antimony(V) sulfide [C2/m, monoclinic]
functional: ML-HSE06
ε_∞: 7.48